Estimates for ideal, clean interfaces

Q: What does surrogate r²SCAN+rVV10 give for the Mo(110)/NbC(100) interface?
A: The work of separation (WoS) is 3.81 J/m².

Q: What does surrogate r²SCAN+rVV10 give for P-3m1 CaCd2Sb2(0001) on I-42m Cu2ZnGeSe4(001)?
A: The work of separation (WoS) is 0.63 J/m².

Q: What does surrogate r²SCAN+rVV10 give for Im-3m Fe(110) on P63/mmc InGaO3(10-10) (remark: this method failed a lab check: work of separation)?
A: The work of separation (WoS) is 2.12 J/m².

Task: estimate the surrogate r²SCAN+rVV10 result for the Ni₃C(101̄4)/YPt₃(110) interface.
Answer: work of separation (WoS) 4.05 J/m²

Task: estimate the surrogate r²SCAN+rVV10 result for the tetragonal MoO₂(100)/NbIr₃(111) interface.
Answer: work of separation (WoS) 2.65 J/m²

Task: estimate the surrogate r²SCAN+rVV10 result for P21/c Co2Al9(001) on Ibam SiSe2(010) (remark: this method failed a lab check: work of separation).
Answer: work of separation (WoS) 0.72 J/m²

Task: estimate the surrogate r²SCAN+rVV10 result for the Ti₃AlC(100)/Ni₃Sn₄(001) interface.
Answer: work of separation (WoS) 3.32 J/m²

Task: estimate the surrogate r²SCAN+rVV10 result for the Ta₂AlC(0001)/FePt(100) interface.
Answer: work of separation (WoS) 5.6 J/m²

Task: estimate the surrogate r²SCAN+rVV10 result for the Ru(101̄0)/Pa(110) interface.
Answer: work of separation (WoS) 5.94 J/m²

Q: What does surrogate r²SCAN+rVV10 give for P-6m2 WN(10-10) on P-421m BaSe3(100) (remark: this method failed a lab check: work of separation)?
A: The work of separation (WoS) is 0.45 J/m².

Task: estimate the surrogate r²SCAN+rVV10 result for Fm-3m LaTe(100) on P42/mnm MnF2(100) (remark: this method failed a lab check: work of separation).
Answer: work of separation (WoS) 1.07 J/m²

Q: What does surrogate r²SCAN+rVV10 give for the ZrH₂(112)/Au(110) interface?
A: The work of separation (WoS) is 2.59 J/m².

Q: What does surrogate r²SCAN+rVV10 give for the PdHg(101)/Mo₂N(001) interface?
A: The work of separation (WoS) is 2.54 J/m².

Task: estimate the surrogate r²SCAN+rVV10 result for P63/m Nb3S4(11-20) on Fm-3m NiSi2(111).
Answer: work of separation (WoS) 0.98 J/m²

Task: estimate the surrogate r²SCAN+rVV10 result for the FeS₂(100)/SrSb₂O₆(101̄2) interface.
Answer: work of separation (WoS) 0.98 J/m²

Q: What does surrogate r²SCAN+rVV10 give for the TaSi₂(101̄0)/Cu(111) interface?
A: The work of separation (WoS) is 3.03 J/m².

Q: What does surrogate r²SCAN+rVV10 give for the rock-salt NbN(100)/DyNiSb(110) interface (remark: this method failed a lab check: work of separation)?
A: The work of separation (WoS) is 1.76 J/m².

Q: What does surrogate r²SCAN+rVV10 give for Cu(111) on TiO2(001) (anatase structure) (remark: this method failed a lab check: a work of adhesion's change between two substrates)?
A: The interfacial cleavage energy is 1.07 J/m².

Task: estimate the surrogate r²SCAN+rVV10 result for Al(111) on LiAlO₂(100) (remark: this method failed a lab check: a work of adhesion's change between two substrates).
Answer: interfacial cleavage energy 0.41 J/m²

Q: What does surrogate r²SCAN+rVV10 give for the RuAl(100)/SrCl₂(111) interface (remark: this method failed a lab check: work of separation)?
A: The work of separation (WoS) is 0.97 J/m².

Q: What does surrogate r²SCAN+rVV10 give for C2/m CoGe(001) on I41/amd YSi2(103)?
A: The work of separation (WoS) is 3.18 J/m².

Q: What does surrogate r²SCAN+rVV10 give for I4/mcm CuAl2(211) on P63/mmc Os(0001)?
A: The work of separation (WoS) is 4.36 J/m².

Task: estimate the surrogate r²SCAN+rVV10 result for the Ti(101̄1)/Ti₂O₃(011̄2) interface.
Answer: work of separation (WoS) 2.85 J/m²

Q: What does surrogate r²SCAN+rVV10 give for the PdAs₂(100)/hexagonal Co(0001) interface?
A: The work of separation (WoS) is 2.54 J/m².

Task: estimate the surrogate r²SCAN+rVV10 result for the Na(110)/TiSi₂(111) [Fddd] interface.
Answer: work of separation (WoS) 1.17 J/m²

Task: estimate the surrogate r²SCAN+rVV10 result for the TiB₂(0001)/ZnCN₂(110) interface (remark: this method failed a lab check: work of separation).
Answer: work of separation (WoS) 2.54 J/m²

Q: What does surrogate r²SCAN+rVV10 give for Pt(001) on V-terminated V₂AlC(0001) (remark: this method has passed no lab check, and failed one on pairs that react)?
A: The interfacial cleavage energy is 6.11 J/m².

Q: What does surrogate r²SCAN+rVV10 give for the NiSi(001)/Mo₂GaC(0001) interface?
A: The work of separation (WoS) is 4.46 J/m².

Q: What does surrogate r²SCAN+rVV10 give for the Pa(110)/Co₂Si(001) interface?
A: The work of separation (WoS) is 4.59 J/m².

Task: estimate the surrogate r²SCAN+rVV10 result for the YSe(100)/InGaP₂(112) [zincblende (110)] interface (remark: this method failed a lab check: work of separation).
Answer: work of separation (WoS) 1.19 J/m²

Q: What does surrogate r²SCAN+rVV10 give for Fm-3m Ba2MgWO6(111) on Ibam SiSe2(100)?
A: The work of separation (WoS) is 0.34 J/m².

Task: estimate the surrogate r²SCAN+rVV10 result for Pmmn Cu3Al(001) on Pm-3m HfRu(100).
Answer: work of separation (WoS) 4.02 J/m²